| Formula | Symmetry | Theory | Direct contribution to the absorption coefficient at 589 nm [per μm] |
|---|---|---|---|
| Ca2EuI6 | No. 166 | ML-r2SCAN+rVV10 shifted to the HSE06 gap | 0.0 |
| RbTi3O(PO4)(P2O7)2 | No. 8 | ML-r2SCAN shifted to the HSE06 gap | 0.0 |
| CoCeSbO6 | I4/mmm | ML-r2SCAN+U shifted to the HSE06 gap | 0.0 |
| Na2MgAlPoTe2 | P2 | ML-r2SCAN shifted to the HSE06 gap + spin-orbit coupling | 1.2 |
| SnSiS3 | No. 14 | ML-r2SCAN+rVV10 shifted to the HSE06 gap | 0.0 |
| Ba3Tb2O5Cl2 | No. 139 | ML-r2SCAN shifted to the HSE06 gap | 0.0 |
| BaRh2(P2O7)2 | No. 2 | ML-r2SCAN shifted to the HSE06 gap | 0.0 |
| FrGa2RuF11 | C2/c | ML-r2SCAN shifted to the HSE06 gap | 0.0 |
| ordered Rb0.5Na0.5AlCl4 | No. 166 | ML-r2SCAN+rVV10 shifted to the HSE06 gap | 0.0 |
| Ra2Ce2CrAsS10 | No. 129 | ML-r2SCAN+rVV10 shifted to the HSE06 gap | 9.0 |
| Zn2YCu2CrO7 | No. 47 | ML-r2SCAN+U shifted to the HSE06 gap | 0.0 |
| CuCr3O8 | No. 12 | ML-r2SCAN+U shifted to the HSE06 gap | 30.4 |
| PbGe7O16 | No. 65 | ML-r2SCAN shifted to the HSE06 gap | 0.0 |
| K3Ag2O4 | Cmcm | ML-r2SCAN shifted to the HSE06 gap | 1.6 |
| Lu2MnPuO3F4 | No. 14 | ML-r2SCAN+U shifted to the HSE06 gap | 0.0 |
| Rb2SrHgSb2 | No. 26 | ML-r2SCAN+rVV10 shifted to the HSE06 gap | 18.4 |